Task: estimate the ML-r²SCAN result for the (001) face of La-Ni-Ga compound La3Ni7Ga4 in C2/m.
Answer: surface energy γ 1.15 J/m^2

Q: What does an ML model of a dielectric-dependent hybrid+SOC give for the interface of β-Al0.25In0.25Ga1.5O3 with β-(InxGa1−x)2O3 (x = 0.25) (substrate: β-Al1.25In0.5Ga0.25O3(010)) (remark: this method failed a lab check)?
A: The conduction-band offset (β-In0.5Ga1.5O3 minus β-Al0.25In0.25Ga1.5O3) is -0.47 eV.